Approximate values: calculated results with some random noise added.

The approximate r2SCAN vacancy formation energy (VFE) for vacancy-mediated Cr diffusion on the Ni sublattice in fcc nickel is 1.51 eV.
The table lists the approximate r2SCAN 3D migration barrier for Pt diffusing interstitially in wurtzite beryllium monoxide (q = +2) as 1.20 eV.
Checked the approximate r2SCAN energy barrier for migration within the (0 0 1) plane for K diffusing interstitially in wurtzite aluminium nitride (q = +1) (remark: r2SCAN's barrier changed by +0.34 eV from the smaller supercell to the larger, so it may not be converged in the cell's size) and got about 0.39 eV.
For the migration barrier ΔEm in all three dimensions (upper limit) for vanadium diffusing interstitially in 4H-carborundum (q = +2, unpaired electrons: 3), the approximate r2SCAN value is 4.43 eV.
Based on approximate HSE06+SOC, the Ec(In0.125Al0.875As) - Ec(In0.5Ga0.5As) for In0.5Ga0.5As/In0.125Al0.875As grown on In0.25Ga0.75As(001) is estimated at about 0.70 eV.
Applied to an O–vacancy defect pair (O(N)–V(N)) in beta-trisilicon tetranitride (remark: O_N–v_N(-2) has rearranged away from the named sites), approximate r2SCAN gives the ε(-2/-1) − Ev as about 3.69 eV.
The approximate HSE06 prediction for the metastable Ec − ε(+1/+2) of Cl substituting for O in m-zirconium(IV) oxide is 4.62 eV.
Our approximate HSE06 estimate of the pair binding energy (Fermi level at the host's own trapped hole's level, positive means attraction) for a Ca–H defect pair (Ca(Hf)–H(i)) in monoclinic hafnium(IV) oxide (remark: the host may rearrange around Ca_Hf–H_i(+2); the host may rearrange around Ca_Hf(0)) is about 0.7 eV.
Approximate PBE0 ε(-1/+1) − Ev for Y on Ge's site next to a vacancy of O in α-quartz GeO2 (P3121) (remark: the host may rearrange around Y_Ge–v_O(-1)): 3.78 eV.
In the approximate r2SCAN+rVV10 with HSE06 band edges description of PtTeSe/HfS2 bilayer (remark: this method failed a lab check: barrier for holes), the Ev(HfS2) - Ev(PtTeSe) is about -1.26 eV.
Next is In0.5Ga0.5As on InP(001) with Cl incorporated interstitially at the interface (1.43×10¹⁴/cm²) (remark: a nearly equal site gives another shift), where approximate r2SCAN puts the impurity segregation energy (interface minus bulk In0.5Ga0.5As) at 0.1 eV.
For the pair binding energy (Cd(Ga)′ + O(P)^• → (Cd(Ga)–O(P))^×, positive means attraction) of a Cd–O defect pair (Cd(Ga)–O(P)) in zinc-blende gallium monophosphide (F-43m), approximate HSE06 yields about 0.86 eV.
Question: For carbon occupying Ge or Si lattice sites at the interface of Si0.75Ge0.25 on (001)-oriented silicon (1.69×10¹⁴/cm²) (remark: the alloy is an ordered stand-in), what is the impurity segregation energy (interface minus bulk Si0.75Ge0.25) in approximate HSE06? Answer: -0.06 eV.
If approximate r2SCAN is used for B_Al or B_Ga at the Al0.25Ga0.75As/GaAs(001) interface (1.56×10¹⁴/cm²), the resulting change in band lineup (Al0.25Ga0.75As minus GaAs) is about 0.00 eV.
Turning to Nb2O5 (001) deposited on CdAs2O6 (10-11), the approximate r2SCAN+rVV10 with HSE06 band edges Ev(Nb2O5) - Ev(CdAs2O6) amounts to about 0.63 eV.
Within approximate r2SCAN, the ΔE (interstitial in Al0.5Ga0.5As interior minus main interface site) for F as an interstitial at the interface of Al0.5Ga0.5As on GaAs(001) (1.56×10¹⁴ per cm²) comes to about 0.06 eV.
